Estimated by a model fitted to DFT

rutile TiO2 (P42/mnm, no. 136), pair made of iron incorporated on the titanium sublattice and phosphorus incorporated on the titanium sublattice
functional: ML-predicted HSE06
association energy (positive if bound) for Fe_Ti[−] + P_Ti[0] ⇌ (Fe_Ti-P_Ti)[−]: 0.19 eV

baddeleyite-type HfO2, pair made of phosphorus incorporated on the hafnium sublattice and tin incorporated on the hafnium sublattice
functional: surrogate HSE06
association energy (positive if bound) for P_Hf[+] + Sn_Hf[0] ⇌ (P_Hf-Sn_Hf)[+]: 0.28 eV

zincblende SiC, pair made of fluorine incorporated on the carbon sublattice and a fluorine interstitial defect
functional: estimated HSE06
association energy (positive if bound) for F_C[2+] + F_i[−] ⇌ (F_C-F_i)[+]: 3.64 eV

C (Fd-3m), N on C's site next to interstitial Na
functional: ML-predicted HSE06
association energy (positive if bound) for N_C[−] + Na_i[+] ⇌ (N_C-Na_i)[0]: 2.7 eV

hexagonal GeO2, pair made of silver incorporated on the germanium sublattice and sulfur incorporated on the oxygen sublattice
functional: surrogate HSE06
association energy (positive if bound) for Ag_Ge[0] + S_O[+] ⇌ (Ag_Ge-S_O)[+]: 4.4 eV

alpha-quartz SiO2 (P3221), S on O's site next to interstitial N
functional: surrogate HSE06
association energy (positive if bound) for neutral pair from neutral constituents: 0.66 eV

wurtzite GaN (P63mc, no. 186), pair made of carbon incorporated on the gallium sublattice and a manganese interstitial defect
functional: surrogate HSE06
association energy (positive if bound) for C_Ga[+] + Mn_i[+] ⇌ (C_Ga-Mn_i)[2+]: 1.61 eV

2H-WS2 (P63/mmc, no. 194), pair made of chlorine incorporated on the sulfur sublattice and a sodium interstitial defect
functional: ML-estimated HSE06
association energy (positive if bound) for Fermi energy at mid-gap: -0.43 eV

diamond-cubic Ge, pair made of a substitutional vanadium dopant and a potassium interstitial defect
functional: surrogate HSE06
association energy (positive if bound) for vanadium_Ge[−] + K_i[+] ⇌ (vanadium_Ge-K_i)[0]: 0.58 eV

InGaZnO4 (P2/m, no. 10), pair made of aluminum incorporated on the gallium sublattice and boron incorporated on the gallium sublattice, modeled as an ordered alloy
functional: estimated HSE06
association energy (positive if bound) for Al_Ga[0] + B_Ga[+] ⇌ (Al_Ga-B_Ga)[+]: 0.08 eV

diamond cubic Si (Fd-3m), I on Si's site next to Sb on Si's site
functional: ML-HSE06
association energy (positive if bound) for I_Si[+] + Sb_Si[+] ⇌ (I_Si-Sb_Si)[2+]: 0.04 eV

ZB InP, pair made of beryllium incorporated on the indium sublattice and titanium incorporated on the indium sublattice
functional: ML-predicted HSE06
association energy (positive if bound) for Be_In[−] + Ti_In[+] ⇌ (Be_In-Ti_In)[0]: 0.26 eV